A fitted model's guesses:

Calculations on C<sub>2</sub>H<sub>9</sub>BKN [P2<sub>1</sub>/c] with ML-r2SCAN+rVV10 yield a hole mass of 8.6 m_e.